Surrogate-model predictions

compound & system & theory & migration barrier [eV] \\
\hline
3C-silicon carbide & migration of the Na$_{C}$–V$_{C}$ pair, q=+1 & estimated r2SCAN & 5.23 \\